A fitted model's guesses for materials that may not exist (not first-principles results).

* Ga10S74Sb16 glass: ML-r2SCAN+D3 (remark: a learned potential made the glass) energy of formation (E_form) -0.17 eV per atom
* CrF2 [P21/c, No. 14]: ML-r2SCAN+U (remark: without LO-TO splitting) highest phonon wavenumber at q = 0 (without LO–TO splitting) 538 cm-1
* SrTa4As2O16 [P1, No. 1]: ML-r2SCANh ε_∞ 4.04
* C20H10F6 [C2/c, No. 15], (11-1) facet, from the bulk band edges: ML-HSE06 VBM depth below vacuum 6.59 eV
* amorphous Si78Sc20Ti2 oxynitride with 33% N: ML-r2SCAN (remark: a learned potential made the glass) estimated band gap including tail states 2.86 eV
* Be6B2P3N3 [P4/mmm, No. 123], (110) facet: ML-r2SCAN VBM depth below vacuum 4.56 eV
* Ti14Mn4Ga3Pb10 [Pmn21, No. 31], (010) facet: ML-r2SCAN E_vac − E_F 4.23 eV
* Be4PdTe5 [I-4, No. 82], (101) facet: ML-r2SCAN+rVV10 E_surf 0.60 J m⁻²
* amorphous Ga65Al33Sc2 oxide: an ML model of a learned potential density 3.88 g/cm^3
* As17S83 glass: an ML model of a learned potential density 2.38 g/cm^3
* Y2O3 on a 1L-WSe2 substrate: ML-r2SCAN with hybrid band edges (remark: a learned potential made the glass; this method failed a lab check) conduction band step from the semiconductor to the insulator 2.63 eV
* Al0.9Si0.1O1.55 on a GaN substrate: ML-r2SCAN with hybrid band edges (remark: a learned potential made the glass; this method failed a lab check) conduction band step from the semiconductor to the insulator 2.83 eV
* KCaAs [P4/nmm], K vacancy: ML-r2SCAN+rVV10 with HSE06 band edges (remark: further charges may be stable) E(0/1−) - E_VBM 0.32 eV
* Ti2Cd3Fe3W2 [P3]: ML-r2SCAN estimated bandgap 0.00 eV
* NiGe2 [Fm-3m, No. 225], (111) facet: ML-RPBE DFT-RPBE CO adsorption energy -0.38 eV
* MgS0.125Se0.0625Te0.8125/CdTe heterojunction, strained to MgTe (110): ML-HSE06+SOC (remark: this method failed a lab check) valence band step from the second layer to the first layer -0.76 eV